amorphous Ni52Al48 oxynitride with 24% N by ML-r²SCAN (remark: a learned potential made the glass) → static dielectric constant 11.3
hexagonal Cu2Ba2Rb3 (P-6m2), (11-22) surface by ML-r²SCAN → surface formation energy 0.15 J/m2
trigonal In4MgHf3SiB3 (P-3m1) by ML-revTPSS → estimated band gap 0.00 eV
monolayer ZrS3 on HfSiS by ML-r²SCAN+rVV10 → work of adhesion W_adh for rigid separation 0.31 J/m2
monoclinic InCdLiAsP (Pm) by ML-r²SCAN, without spin-orbit coupling, averaged at 300 K → ⟨m_h*⟩ 0.35 m_0
Co2Al9(101)/RbLuSe2(0001) by ML-r²SCAN+rVV10 (remark: this method failed a lab check) → work of separation 0.33 J/m2
hexagonal MgS (P63mc), Mg self-interstitial (Mg(i)), in the growth that favours it most by ML-r²SCAN+rVV10 with HSE06 band edges (remark: further charges may be stable) → formation energy ΔE_f with the Fermi level at the center of the bandgap 0.45 eV
BaSi6 contact to In2AsP(001) by ML-r²SCAN with HSE06 band edges (remark: this method failed a lab check) → E_c − E_F at the interface -0.24 eV
orthorhombic SnAu3Mg2 (Cmmm) by ML-r²SCAN → shear modulus G 20.1 GPa
monoclinic Pd5Ir35In8Ta32 (P2/m), (110) surface by ML-r²SCAN → electron work function 4.52 eV
amorphous S0.35Se0.34As0.27Si0.04 by an ML model of a learned potential → ρ_mass 3.35 g/cm³
Ge0.90625Sn0.09375/In0.3125Ga0.6875P on InAs0.75P0.25(001) by ML-HSE06+SOC (remark: this method failed a lab check) → valence band offset E_v(Ge0.90625Sn0.09375) − E_v(In0.3125Ga0.6875P) 0.72 eV
In0.375Al0.25Ga0.375Sb/In0.1875Ga0.8125Sb heterostructure on InAs0.9375Sb0.0625(001) by ML-HSE06+SOC (remark: this method failed a lab check) → valence band offset E_v(In0.375Al0.25Ga0.375Sb) − E_v(In0.1875Ga0.8125Sb) -0.05 eV
CuAu(101) on a SiO2(111) (α-cristobalite type) substrate by ML-r²SCAN+rVV10 with HSE06 band edges → E_c − E_F at the interface 5.07 eV
Cd0.125Mg0.875Te/Hg0.5Mg0.5S0.25Te0.75 heterostructure on InSb(110) by ML-HSE06+SOC (remark: this method failed a lab check) → conduction band offset E_c(Hg0.5Mg0.5S0.25Te0.75) − E_c(Cd0.125Mg0.875Te) -1.32 eV
monoclinic SnPt7Gd16 (Cm) by ML-r²SCAN → shear modulus G 21.8 GPa
CaP2 (P4/mbm) by ML-HSE → estimated band gap 0.70 eV
Os(0001) on a scheelite-type SrMoO4(112) substrate by ML-r²SCAN+rVV10 with HSE06 band edges → E_c − E_F at the interface 1.23 eV
CrTi2Te4 (C2/m) by ML-HSE → estimated band gap 0.00 eV
YRh5 on InP(110) by ML-r²SCAN with HSE06 band edges (remark: this method failed a lab check) → E_c − E_F at the interface 0.29 eV
tetragonal Sn10La16TeSe (P4/mmm) by ML-r²SCAN → shear modulus G 28.7 GPa
orthorhombic Ag2NaRb2CsO5 (Imm2) by ML-r²SCAN → high-frequency dielectric constant ε_∞ (r2SCAN) 3.78
orthorhombic Ba5P2O2 (Ima2) by ML-r²SCAN and r²SCAN+rVV10 → electronic contribution to the dielectric constant 6.09
PoBr3F (C2/m) by ML-r²SCAN+rVV10 → electron band mass 0.71 m_0